Estimates from a network trained on simulations for known or invented materials (not first-principles results)

BaHF in P4/nmm, No. 129 / ML-hybrid DFT (HSE06) / electronic polarizability α_e 4.84 Å³ per formula unit
HoLiSe2 in P2_12_12_1, No. 19 / ML-DFT (r2SCAN) / electronic polarizability α_e 13.8 Å³ per formula unit